Estimates, from a fitted model

For each compound: ML-estimated thermal conductivity λ [W/(m K)]; ML-estimated bulk modulus [GPa]; ML-estimated coefficient of linear thermal expansion [10⁻⁶/K]; ML-estimated atomic volume [Å³]
RbYb(MoO4)2 is 2.54 55 12 16.01
K3TaNi2O6 is 2.27 80 17 14.71
In4GeSe4 is 0.97 32.6 11 27.7
Pt2AsTe is 13.3 116 11 19.39
YbAlS3 is 1.65 60 11 21.2
Rh12P5 is 28.1 227 9 13.59
CsCoSe2 is 1.57 24.1 21 29.9
KSm(WO4)2 is 2.64 104 11 13.59